Task: estimate the ML-r2SCAN+rVV10 with HSE06 band edges result for Ru(0001) on a SrNiF₆(112̄0) substrate (remark: this method failed a lab check).
Answer: n-type Schottky barrier height 0.49 eV

Task: estimate the ML-r2SCAN+rVV10 with HSE06 band edges result for Sn(110) on a cubic C(111) substrate, lattice match 3 (remark: this method failed a lab check).
Answer: n-type Schottky barrier height 4.21 eV

Q: What does ML-r2SCAN+rVV10 with HSE06 band edges give for WB₂(0001) on a MnO₂(110) substrate (remark: this method failed a lab check)?
A: The n-type Schottky barrier height is 0.13 eV.

Q: What does ML-r2SCAN+rVV10 with HSE06 band edges give for Zr₉S₂(101) on a BaTiF₆(112̄0) substrate (remark: this method failed a lab check)?
A: The n-type Schottky barrier height is 0.43 eV.

Task: estimate the ML-r2SCAN+rVV10 with HSE06 band edges result for Ni₃P(110) on a BeSe(100) substrate (remark: this method failed a lab check).
Answer: n-type Schottky barrier height 2.05 eV

Q: What does ML-r2SCAN+rVV10 with HSE06 band edges give for CoSi(100) on an InGaAs₂(100) [zincblende (110)] substrate, lattice match 3 (remark: this method failed a lab check)?
A: The n-type Schottky barrier height is 0.06 eV.

Task: estimate the ML-r2SCAN+rVV10 with HSE06 band edges result for HoHg(100) on a Rb₂TeCl₆(111) substrate (remark: this method failed a lab check; 4f levels left out).
Answer: n-type Schottky barrier height 0.44 eV

Task: estimate the ML-r2SCAN+rVV10 with HSE06 band edges result for ScGe(111) on an AlInAs₂(100) [zincblende (110)] substrate (remark: this method failed a lab check).
Answer: n-type Schottky barrier height 0.48 eV

Q: What does ML-r2SCAN+rVV10 with HSE06 band edges give for Ca(100) on a LaScO₃(001) substrate, lattice match 2 (remark: this method failed a lab check)?
A: The n-type Schottky barrier height is 1.38 eV.

Task: estimate the ML-r2SCAN+rVV10 with HSE06 band edges result for Ni₂Si(101) on a NbFeSb(110) substrate (remark: this method failed a lab check).
Answer: n-type Schottky barrier height 0.48 eV

Q: What does ML-r2SCAN+rVV10 with HSE06 band edges give for Ag(100) on a Cs₂SnCl₆(100) substrate (remark: this method failed a lab check)?
A: The n-type Schottky barrier height is 0.67 eV.

Task: estimate the ML-r2SCAN+rVV10 with HSE06 band edges result for Nb₃S₄(101̄0) on a 4H SiC(0001)A substrate (remark: this method failed a lab check).
Answer: n-type Schottky barrier height 1.42 eV